Surrogate-model predictions

Si replacing O complexed with Zr replacing Ga in β-gallia (No. 12) was studied in ML-DFT-HSE06 (remark: shallow levels aren't counted), where its (3+/+) charge transition level above the VBM equals 2.12 eV.
Ta replacing Zr complexed with a vacancy on the Zr sublattice in zircon (ZrSiO4) was studied in ML-DFT-HSE06 (remark: shallow levels aren't counted), where its (-/3-) charge transition level above the VBM equals 1.79 eV.
Pt_i diffusion in orthorhombic yttrium trifluoride (q=+4) was studied in surrogate DFT-HSE06, where its migration barrier equals 2.43 eV.
Within ML-predicted DFT-HSE06, Hf on Si's site next to interstitial vanadium (V, which isn't a vacancy) in alpha-quartz SiO2 (P3221) is found to have a binding energy of the complex (neutral pair from neutral constituents, isolated defects minus complex) of 0.62 eV.